| Compound | Space group | System | Theory | Result |
|---|---|---|---|---|
| cadmium zirconate | R$\bar{3}$, no. 148 | - | ML-HSE06 | shear modulus of elasticity 50 GPa |
| (1 1 $\bar{1}$)-oriented Y$_{5}$MgIn$_{5}$Pd$_{14}$Au surface | P2/m, no. 10 | - | ML-r2SCAN | O adsorption energy (r2SCAN) -0.96 eV |
| LiMnAsO4 | Pnma | neutral O vacancy, O-rich | ML-r2SCANh | ΔE$_{f}$ 2.48 eV |
| LiZnCr$_{4}$P$_{8}$ | P$\bar{6}$2m, no. 189 | - | ML-r2SCAN | ΔE$_{f}$ -0.36 eV/atom |